Estimates, from a fitted model

For each compound: ML-estimated static dielectric constant; ML-estimated band gap [eV]; ML-estimated bulk modulus [GPa]; ML-estimated enthalpy of formation ΔH_f [eV/atom]; ML-estimated high-frequency dielectric constant
Ba1.9Sr0.1TbNbCe0.018O6.036: 41.1, 3.73, 143, -3.41, 4.46
Ca₃Nb₃TlGe₈O₂₇: 15.3, 3.90, 92, -2.37, 3.47
orthorhombic NaBaVO₄ (sodium barium orthovanadate) (Cmcm): 11.2, 3.70, 57, -2.79, 3.34
Rb₂CaV₄O₁₂ (rubidium calcium vanadium oxide): 9.4, 2.87, 44.8, -2.55, 3.29
La5O2NSe4: 18.9, 2.17, 75, -2.68, 6.1
Li₂Eu₁.₄₅Ta₂.₇Nb₀.₃O₁₀: 33.1, 2.31, 126, -3.09, 4.59
Nb₂Ca₅Ta₂O₁₅ (niobium calcium tantalum oxide): 34.0, 4.01, 136, -3.27, 4.29
OBr: 4.76, 3.40, 8.9, -0.07, 3.78
Lu₂FeAlO₆ (lutetium iron aluminum oxide): 20.4, 2.47, 198, -3.22, 4.33
Li₃La₀.₀₂₉₅B₀.₀₂₉₅SbO₄.₀₈₉: 10.9, 4.64, 90, -2.14, 3.15
monoclinic P₂Te₂O (P2₁/c): 16.8, 1.65, 17.9, -0.37, 9.1
CaCo₀.₉₂Al₀.₁₆Si₁.₇₂₈C₀.₁₉₂O₆: 8.4, 3.93, 113, -2.84, 2.90
Si₀.₈₅Ge₀.₁₅C: 9.8, 2.85, 218, -0.31, 6.6
Ce₃SmNiPS₇: 17.7, 1.07, 75, -1.92, 7.5
KAgSO₄: 8.3, 4.65, 41.7, -1.59, 2.65
PrTaO4: 21.6, 4.40, 156, -3.52, 4.56
SrCa₂(PO₄)₂: 14.2, 7.38, 94, -3.25, 2.93
Sr4NdB3O10: 11.0, 5.77, 85, -3.23, 3.02
ScMn₂RuO₆ (scandium manganese ruthenium oxide): 23.9, 0.84, 178, -2.24, 7.2
LaTm3LuNbS10: 21.4, 1.52, 76, -2.05, 7.7
Mg₅Al₄C₃S₁₇: 8.3, 3.78, 43.1, -1.01, 4.40
Ba₃Ho₄Cu₄O₁₃ (barium holmium copper oxide): 17.6, 1.80, 116, -2.72, 5.4
Sr5Ta2.63Nb1.37O15: 33.8, 4.13, 128, -3.29, 4.18
ErYbO3: 19.2, 4.51, 157, -3.87, 3.75
LiSiO3: 5.8, 7.62, 69, -2.81, 2.41
Li₃Zn₂TaO₆ (lithium zinc tantalum oxide): 17.8, 4.19, 119, -2.41, 3.76
HoTiNbSe₆ (holmium titanium niobium selenide): 31.1, 0.35, 50.1, -1.29, 12.4
Pnma GdPtTaO6: 19.4, 2.49, 173, -2.55, 5.3
FeSi0.97Sn0.03: 59, 0.11, 179, -0.38, 32.9
Rb₂Ge₂Cl₂N₂O₇: 5.6, 3.95, 20.4, -1.18, 2.49
PrInSe₃ (praseodymium indium selenide): 20.7, 1.20, 62, -1.43, 8.9
Ba3CuTa2O9: 26.9, 2.76, 139, -3.04, 4.58